Estimated by a model fitted to DFT

ML-estimated HSE gives a F dopant on an O site next to a Be dopant on an In site (FO–BeIn) in bixbyite In2O3 a complex binding energy for Be_{In}× + F_{O}• → (Be_{In}–F_{O})• (positive means attraction) of 0.5 eV.

ML-predicted HSE predicts that a P vacancy next to a Be dopant on a Ga site (VP–BeGa) in GaP has a complex binding energy for Be_{Ga}′ + V_{P}• → (Be_{Ga}–V_{P})× (positive means attraction) of 0.83 eV.

estimated HSE gives a Be dopant on an Al site next to a Be dopant on an Al site (BeAl–BeAl) in α-Al2O3 a complex binding energy for Be_{Al}′ + Be_{Al}′ → (Be_{Al}–Be_{Al})′′ (positive means attraction) of -0.5 eV.

surrogate HSE gives Cl on O's site next to Mg on Zn's site in wurtzite ZnO (space group P63mc) a complex binding energy for Cl_{O}• + Mg_{Zn}× → (Cl_{O}–Mg_{Zn})• (positive means attraction) of -0.11 eV.